Task: estimate the ML-r²SCAN result for Ba2Mg7Sn5Pd4 (P4/mmm, no. 123).
Answer: imaginary part of the interband dielectric function at 3 eV 13

Task: estimate the ML-r²SCAN result for Cu2TiSn (Fm-3m, no. 225).
Answer: imaginary part of the interband dielectric function at 3 eV 15

Q: What does ML-r²SCAN give for Ca8NiAg2 (C2/m, no. 12)?
A: The imaginary part of the interband dielectric function at 3 eV is 3.1.

Task: estimate the ML-r²SCAN result for Y2Zn16Ga (R3m).
Answer: imaginary part of the interband dielectric function at 3 eV 24

Task: estimate the ML-r²SCAN result for HfInCu6Si (P-3m1, no. 164).
Answer: imaginary part of the interband dielectric function at 3 eV 13

Q: What does ML-r²SCAN give for MgTiCu4In2 (P4/mmm)?
A: The imaginary part of the interband dielectric function at 3 eV is 18.

Task: estimate the ML-r²SCAN result for CaTaPt4 (F-43m, no. 216).
Answer: imaginary part of the interband dielectric function at 3 eV 17

Task: estimate the ML-r²SCAN result for MnTa3S6 (P63/mcm, no. 193).
Answer: imaginary part of the interband dielectric function at 3 eV 10

Q: What does ML-r²SCAN give for YIr4CuGa2 (I4/mmm, no. 139)?
A: The imaginary part of the interband dielectric function at 3 eV is 17.

Task: estimate the ML-r²SCAN result for Nb4C2BiSb (P-6m2, no. 187).
Answer: imaginary part of the interband dielectric function at 3 eV 15

Q: What does ML-r²SCAN give for Y2PPo (R-3m, no. 166)?
A: The imaginary part of the interband dielectric function at 3 eV is 8.

Q: What does ML-r²SCAN give for Cu6Sn2Ga (C2/m)?
A: The imaginary part of the interband dielectric function at 3 eV is 11.

Task: estimate the ML-r²SCAN result for Mg2RhZn (P4/mmm, no. 123).
Answer: imaginary part of the interband dielectric function at 3 eV 10

Q: What does ML-r²SCAN give for NiSe3As2 (Ibam, no. 72)?
A: The imaginary part of the interband dielectric function at 3 eV is 13.

Q: What does ML-r²SCAN give for CaAu4BiAs2 (P4/mmm)?
A: The imaginary part of the interband dielectric function at 3 eV is 14.

Task: estimate the ML-r²SCAN result for Ti2MoSi (P4/mmm, no. 123).
Answer: imaginary part of the interband dielectric function at 3 eV 22

Task: estimate the ML-r²SCAN result for SrAlPb2W (P-31m).
Answer: imaginary part of the interband dielectric function at 3 eV 17

Q: What does ML-r²SCAN give for YSn5Au2 (Immm)?
A: The imaginary part of the interband dielectric function at 3 eV is 14.

Q: What does ML-r²SCAN give for IrNi9Si2 (I41/amd, no. 141)?
A: The imaginary part of the interband dielectric function at 3 eV is 12.

Q: What does ML-r²SCAN give for Fe6VRu (P-6m2, no. 187)?
A: The imaginary part of the interband dielectric function at 3 eV is 21.

Task: estimate the ML-r²SCAN result for MgCrRh2 (P4/mmm, no. 123).
Answer: imaginary part of the interband dielectric function at 3 eV 14

Q: What does ML-r²SCAN give for ScRhIr2 (P4/mmm, no. 123)?
A: The imaginary part of the interband dielectric function at 3 eV is 14.

Q: What does ML-r²SCAN give for Rb2Be3InF12 (R-3m)?
A: The imaginary part of the interband dielectric function at 3 eV is 0.12.

Task: estimate the ML-r²SCAN result for BaCa2Ga2Ge2 (Immm, no. 71).
Answer: imaginary part of the interband dielectric function at 3 eV 14